# ML estimates (not simulated directly)

Task: estimate the ML-HSE06 hybrid DFT result for a $\mathrm{C_{O}}$ center in Bi6 O15 P2 Zn1 in C2, monoclinic (remark: further charges may be stable).
Answer: ε(+/0) − E$_v$ 2.34 eV

Q: What does ML-HSE06+SOC give for Hg$_x$Cd$_{1-x}$Te (x = 0.375)/magnesium telluride, (110) orientation, at the in-plane lattice constant of CdTe (remark: this method failed a lab check)?
A: The CBO (MgTe relative to Hg$_{0.375}$Cd$_{0.625}$Te) is 1.43 eV.

Q: What does an ML model of the study of adsorption in HSE06 (starting from r2SCAN's structures) give for the (21-32) Mo3 N6 Zr1 surface in P6$_3$/mcm, hexagonal?
A: The hydrogen adsorption energy calculated with the HSE06 hybrid functional is -1.39 eV.

Q: What does ML-r2SCAN meta-GGA give for the (150) In2 Ni2 Zn1 surface in Immm, orthorhombic?
A: The surface formation energy is 1.18 J m⁻².

Task: estimate the ML-r2SCAN meta-GGA result for the (101) ordered Mg$_{0.25}$Cd$_{0.25}$Zn$_{0.5}$S surface in P2$_1$, monoclinic.
Answer: surface formation energy 0.51 J m⁻²

Task: estimate the ML-r2SCAN+rVV10 result for non-crystalline WLuSiON (16.6 at.% W, 11.9 at.% Lu, 2.8 at.% Si, 59.8 at.% O and 8.9 at.% N) (remark: a learned potential made the glass).
Answer: mass density ρ$_m$ 7.07 g/cm^3

Task: estimate the ML-PBEsol+SOC result for Ba3 S6 Zr2 in R-3c, rhombohedral.
Answer: bulk resistivity at room temperature 119 uOhm cm

Task: estimate the ML-PBEsol+SOC result for Sb4 Sc5 in I4/m, tetragonal.
Answer: bulk resistivity at room temperature 70 uOhm cm

Task: estimate the ML-r2SCAN meta-GGA result for YSc2Ag4Pd in R-3c.
Answer: bulk elastic modulus 90 GPa

Task: estimate the ML-r2SCAN meta-GGA result for C$_{16}$H$_{12}$N$_2$OS in P-1, triclinic (remark: without LO-TO splitting).
Answer: highest Γ-point phonon frequency 3160 cm^-1

Q: What does an ML model of a dielectric-dependent hybrid+SOC give for Ba$_x$Pb$_{1-x}$TiO$_3$ (x = 0.5)/LaGa$_x$Sc$_{1-x}$O$_3$ (x = 0.5), (001) orientation, at the in-plane lattice constant of CaZr$_{0.75}$Ti$_{0.25}$O$_3$ (remark: this method failed a lab check)?
A: The CBO (LaGa$_{0.5}$Sc$_{0.5}$O$_3$ relative to Ba$_{0.5}$Pb$_{0.5}$TiO$_3$) is 3.15 eV.

Q: What does ML-r2SCAN meta-GGA give for iodine in rhodium at 500 K?
A: The grain boundary segregation free energy is -1.34 eV.